Surrogate-model predictions

* monoclinic HfO2, nearest-neighbor pair of a Mn atom at an interstitial site and Nb replacing a Hf atom: ML-HSE06 binding energy with the Fermi level at mid-gap 0.07 eV